Surrogate-model predictions

zinc-blende GaAs in F-43m, La on Ga's site next to interstitial O | ML-predicted HSE06 hybrid DFT | complex binding energy (positive if bound) for Fermi level at the conduction band minimum 0.29 eV
zinc-blende CdTe in F-43m, Br on Te's site next to interstitial Be | ML-estimated HSE06 hybrid DFT | complex binding energy (positive if bound) for Fermi level at the valence band maximum -0.57 eV